Estimated by a model fitted to DFT

surrogate HSE06 predicts that the tin–nitrogen complex (SnHf–NO) in monoclinic HfO2 has an Eb for neutral defects (positive if bound) of 0.31 eV.